Ge1 Mo2 V1 (space group Fm3̄m, #225), (111) surface / ML-r2SCAN meta-GGA / work function φ: 4.29 eV
P-phase copper(I) tetrathiomolybdate, F_{S} defect / ML-r2SCAN+rVV10 with HSE06 band edges (remark: further charges may be stable) / acceptor level (0/-) above E_v: 2.06 eV
Al1 C1 Ti2 (space group R3̄m, #166), (112̄0) surface / ML-r2SCAN meta-GGA / γ_surf: 2.25 J m-2
Mg6SeS5 (space group C2/m), (10-1) surface, from the bulk band edges / ML-r2SCAN meta-GGA / ionization potential (IP): 5.45 eV
nickel metavanadate (space group Pmc2₁, #26), antisite vanadium on the nickel sublattice / ML-HSE06 hybrid DFT (remark: further charges may be stable) / donor level (+/0) above E_v: 2.43 eV
La1 N5 Ti3 (space group C2/m, #12) / ML-r2SCAN meta-GGA / formation energy: -1.73 eV atom⁻¹
amorphous GeSbSeS (atomic ratio Ge:Sb:Se:S = 27:9:8:56) / ML-r2SCAN+D3 (remark: a learned potential made the glass) / predicted energy gap excluding band tails: 2.15 eV
amorphous FeMoB (atomic ratio Fe:Mo:B = 41:36:23) / ML-r2SCAN meta-GGA (remark: a learned potential made the glass) / density: 8.37 g/cm3
Fm-3m Na2Se(111) on Pnma CaSnO3(001) / ML-r2SCAN+rVV10 with HSE06 band edges / barrier height for holes going from Na₂Se to CaSnO₃: 1.76 eV
Ag1 Ca5 Pt2 (space group I4/mcm, #140) / ML-r2SCAN meta-GGA / formation energy: -0.68 eV atom⁻¹
amorphous Si89Mg11 oxynitride with 21% N / an ML model of a learned potential / density: 2.49 g/cm3
interface between HfPt and amorphous HfO₂, with 4.5 O/nm² at the interface / ML-r2SCAN meta-GGA (remark: a learned potential made the glass) / unrelaxed W_ad: 4.23 J m-2
Ba4InAs3Po (space group Cmmm), (110) surface / an ML model of the study of adsorption in HSE06 (starting from r2SCAN's structures) / adsorption energy E_ads of H at the HSE06 level: 0.09 eV
Ba2YIrS6 (space group Fm-3m) / ML-DFT (PBEsol) / electrical resistivity at 300 K: 98 μΩ-cm
F3 Fe2 Li1 N4 Sn2 (space group C2/c, #15) / ML-r2SCAN meta-GGA / total (electronic + ionic) dielectric constant: 22.7
amorphous Si–Sc–Ta–Al–O (20.9 at.% Si, 9.4 at.% Sc, 2.4 at.% Ta, 2.1 at.% Al and 65.2 at.% O) / ML-HSE06 hybrid DFT (remark: a learned potential made the glass) / predicted electronic band gap taking tail states into account: 5.49 eV